# Machine-learning estimates for real and hypothetical materials (not calculations)

ML-HSE06 predicts that a-Sb66Si31Se3 (remark: a learned potential made the glass) has an estimated band gap excluding tail states of 1.34 eV.
ML-HSE06 gives amorphous Si53Sc24Al23 oxide (remark: a learned potential made the glass) an estimated E_g including tail states of 5.61 eV.
ML-r2SCAN+D3 gives a-Ge13Si18Ga8Se61 (remark: a learned potential made the glass) an estimated band gap excluding tail states of 2.00 eV.
ML-HSE06 predicts that amorphous 44.9Al2O3–42SrO–13TiO2 (mol%) (remark: a learned potential made the glass) has an estimated E_g including tail states of 4.83 eV.
ML-r2SCAN gives amorphous 79.8SiO2–9.6Al2O3–7.9TiO2–2.8La2O3 (mol%) (remark: a learned potential made the glass) an estimated E_g including tail states of 3.40 eV.
ML-r2SCAN+D3 gives a-Ge40Sb6Se54 (remark: a learned potential made the glass) an estimated band gap excluding tail states of 1.52 eV.
ML-HSE06 gives a-La0.65Si0.35O1.198N0.318 (remark: a learned potential made the glass) an estimated E_g including tail states of 4.15 eV.
ML-r2SCAN+D3 predicts that a-Ge19Se60Te21 (remark: a learned potential made the glass) has an estimated band gap excluding tail states of 1.45 eV.
ML-HSE06 gives a-Sb25As12Se35Te28 (remark: a learned potential made the glass) an estimated band gap excluding tail states of 1.51 eV.
ML-HSE06 predicts that amorphous As83Ti17 oxide (remark: a learned potential made the glass) has an estimated E_g including tail states of 4.33 eV.
ML-HSE06 predicts that a-Si0.51Ta0.46Ti0.03O1.513N0.478 (remark: a learned potential made the glass) has an estimated E_g including tail states of 3.43 eV.
ML-HSE06 predicts that amorphous Se oxynitride with 27% N (remark: a learned potential made the glass) has an estimated E_g including tail states of 3.28 eV.
ML-r2SCAN gives amorphous Mg68Al32 oxynitride with 12% N (remark: a learned potential made the glass) an estimated E_g including tail states of 2.77 eV.
ML-HSE06 predicts that a-As17Sb10S65Te8 (remark: a learned potential made the glass) has an estimated band gap excluding tail states of 2.11 eV.
ML-r2SCAN+D3 predicts that a-As21Si7S42Te30 (remark: a learned potential made the glass) has an estimated band gap excluding tail states of 1.45 eV.
ML-r2SCAN+D3 predicts that a-Ge14As12Si21Sb43S10 (remark: a learned potential made the glass) has an estimated band gap excluding tail states of 1.16 eV.
ML-HSE06 predicts that a-Ge14Ga7Se49S30 (remark: a learned potential made the glass) has an estimated band gap excluding tail states of 2.32 eV.
ML-HSE06 predicts that amorphous 48.3Al2O3–15.5La2O3–27.6SiO2–8.6Ta2O5 (mol%) (remark: a learned potential made the glass) has an estimated E_g including tail states of 5.40 eV.
ML-HSE06 predicts that a-Al0.5Si0.41Y0.09O1.556N0.099 (remark: a learned potential made the glass) has an estimated E_g including tail states of 4.99 eV.
ML-r2SCAN gives a-Si0.62Sc0.38O0.962N0.565 (remark: a learned potential made the glass) an estimated E_g including tail states of 3.12 eV.
ML-r2SCAN predicts that amorphous Si67Ti13Y14La6 oxynitride with 5% N (remark: a learned potential made the glass) has an estimated E_g including tail states of 2.96 eV.
ML-HSE06 gives a-As41Ga16Te43 (remark: a learned potential made the glass) an estimated band gap excluding tail states of 1.46 eV.
ML-HSE06 predicts that amorphous As67Al33 oxide (remark: a learned potential made the glass) has an estimated E_g including tail states of 4.68 eV.
ML-r2SCAN+D3 predicts that a-Sb12Ge14Se74 (remark: a learned potential made the glass) has an estimated band gap excluding tail states of 1.53 eV.
ML-HSE06 predicts that a-Ge0.81Al0.19O1.293N0.408 (remark: a learned potential made the glass) has an estimated E_g including tail states of 3.71 eV.
ML-HSE06 predicts that amorphous Ga51La41Ti8 oxynitride with 17% N (remark: a learned potential made the glass) has an estimated E_g including tail states of 3.86 eV.
ML-HSE06 gives amorphous Si52Ta24Ba24 oxynitride with 9% N (remark: a learned potential made the glass) an estimated E_g including tail states of 4.44 eV.
ML-r2SCAN+D3 predicts that a-Ta18Ge24S58 (remark: a learned potential made the glass) has an estimated band gap excluding tail states of 1.92 eV.
ML-r2SCAN+D3 gives a-Ga13Sb9Se78 (remark: a learned potential made the glass) an estimated band gap excluding tail states of 1.18 eV.
ML-HSE06 gives a-Al0.52Te0.48O1.331N0.273 (remark: a learned potential made the glass) an estimated E_g including tail states of 3.23 eV.
ML-HSE06 predicts that a-Sb34Si26S40 (remark: a learned potential made the glass) has an estimated band gap excluding tail states of 1.95 eV.
ML-HSE06 gives amorphous Si16Sb13Te71 (remark: a learned potential made the glass) an estimated band gap excluding tail states of 1.45 eV.